Estimates for ideal, clean interfaces

Task: estimate the ML-predicted r²SCAN+rVV10 result for the Os(10$\bar{1}$1) [P6$_3$/mmc]/NbAu$_2$(11$\bar{2}$0) [P6/mmm] interface.
Answer: separation work 4.9 J/m²